# Approximate values from a learned model for materials that may not exist (not calculations)

[ML-HSE06 hybrid DFT] SrOsF6 (space group R-3): optical permittivity ε_opt = 2.20
[ML-r2SCAN meta-GGA] BiTaNb6 (space group Pm-3), (1 1 1) face: surface energy σ = 2.20 J m⁻²
[ML-r2SCAN with HSE06 band edges] CaGe2 on InAs(001) (remark: this method failed a lab check): electron injection barrier = -0.72 eV
[ML-r2SCAN meta-GGA] Hf3Ca on amorphous ZrO2 (remark: a learned potential made the glass): unrelaxed work of adhesion = 3.55 J m⁻²